Estimates, from a fitted model

# ML-estimated Young's modulus [gigapascals]; ML-estimated volume per atom V₀ [Å³ per atom]; ML-estimated linear thermal expansion coefficient [×10⁻⁶ K⁻¹]
Ga₀.₀₁₆₈In₀.₈₂₃₂Te: 35.0, 32.6, 17
Sr4NdO(BO3)3: 97, 13.95, 10
Ba₀.₄₂Ni₄Sb₁₁.₃₆Sn₀.₆₄: 110, 23.0, 13
Mg2YAsO6 (Pnma): 177, 11.74, 8
Gd₀.₆Pr₀.₄: 46.5, 33.6, 12
Ti₀.₃₅Nb₀.₆₅C: 504, 10.77, 7.6
HfAl0.5Fe1.5: 210, 14.65, 10
NbZr₄NO₄: 278, 12.74, 7.9
Sr₃AlS₃As: 77, 26.0, 14
Sr(HO)2: 48.4, 11.96, 14
La3NbSe7: 75, 25.5, 14
Si₀.₇Ir₀.₃Rh: 247, 13.16, 10
neodymium pyrogermanate (P4₁): 147, 13.19, 9
Pd₇In: 139, 15.25, 12
Co₄Hf₃SiGe₂C₂: 256, 12.95, 9
ZrSiNi₂Ge₃: 189, 14.95, 12